Machine-learning estimates for possibly hypothetical materials (not simulated directly).

[ML-r2SCAN] SrHfSnS5 (Imma): shear modulus of elasticity = 25.2 GPa
[ML-r2SCAN] orthorhombic Al₃Dy₂W₁₂Yb (#65): shear modulus of elasticity = 88 GPa
[ML-r²SCAN and r²SCAN+rVV10] rhombohedral B₃ErK₂S₅Te₂ (#166): high-frequency dielectric constant ε_∞ = 4.43
[ML-r2SCAN] trigonal AgSe₄V₂ (#156) (remark: without LO-TO splitting): maximum zone-center phonon frequency (no LO-TO splitting) = 331 1/cm